Neural-network predictions for possibly hypothetical materials:

Q: What does ML-r2SCAN meta-GGA give for tetragonal NdPt9Al2 in I41/amd, tetragonal?
A: The plasma frequency is 3.21 eV.

Q: What does ML-r2SCAN meta-GGA give for IrGa/3C-SiC (110)?
A: The interface energy is 1.20 J/m².

Q: What does ML-r2SCAN+rVV10 with HSE06 band edges give for Ba3GeO (010) (Pnma)/InGaP2 (001) (P-4m2) [zincblende (100)]?
A: The valence offset (film less substrate) is 0.76 eV.

Q: What does ML-r2SCAN+rVV10 give for amorphous SnO2–Al2O3–TiO2 (60.6 mol% SnO2, 21.2 mol% Al2O3, 18.2 mol% TiO2) (remark: a learned potential made the glass)?
A: The formation energy is -2.45 eV/atom.

Task: estimate the ML-r2SCAN meta-GGA result for tetragonal YTiSn3 in I4mm, tetragonal.
Answer: energy of formation -0.40 eV/atom

Q: What does ML-r2SCAN+rVV10 give for amorphous Ge57Sb20Te11Se12 (at.%) (remark: a learned potential made the glass)?
A: The density is 5.43 g/cm³.

Task: estimate the ML-r2SCAN meta-GGA result for FeSc on amorphous HfO2 (remark: a learned potential made the glass).
Answer: unrelaxed work of separation 3.52 J/m²

Task: estimate the ML-r2SCAN+rVV10 result for monoclinic PbGeSe2 in P21/c, monoclinic (temperature: 300).
Answer: mean lattice thermal conductivity with one isotope of each element at 300 K by the Boltzmann equation in r2SCAN 1.05 W/(m K)

Q: What does ML-r2SCAN+rVV10 with HSE06 band edges give for NbFeSb (100) (F-43m)/SrNb2O6 (010) (P21/c)?
A: The valence offset (film less substrate) is 3.42 eV.

Task: estimate the ML-r2SCAN+U result for a (111)-oriented surface of triclinic Fe10O11 in P-1, triclinic.
Answer: surface energy 0.83 J/m2

Task: estimate the ML model of a dielectric-dependent hybrid + SOC result for Ca0.5Sr0.5ZrO3/SrTi0.75Hf0.25O3 on a (001) K0.5Ag0.5Ta0.75Sb0.25O3 substrate (remark: this method failed a lab check).
Answer: hole barrier from the first layer into the second -0.57 eV

Q: What does ML-r2SCAN+rVV10 give for monoclinic Cs2Fr3LiCl6 in C2/m, monoclinic?
A: The hole mass is 4.7 m_e.

Q: What does ML-r2SCAN meta-GGA give for the Mg impurity in HCP Co at T = 600 K?
A: The free energy of segregation to grain boundaries is -0.46 eV.

Task: estimate the ML-r2SCAN with hybrid band edges result for an a-La0.7Si0.3Te1.65 gate dielectric on monolayer MoS2 (remark: a learned potential made the glass; this method failed a lab check).
Answer: electron barrier 1.78 eV

Q: What does ML-r2SCAN meta-GGA give for orthorhombic Zr7Sc28Co24Cu7 in Pmm2, orthorhombic?
A: The shear modulus is 48.4 GPa.

Task: estimate the ML-r2SCAN+rVV10 result for amorphous Ge13Te36S51 (at.%) (remark: a learned potential made the glass).
Answer: Young's modulus 16.6 GPa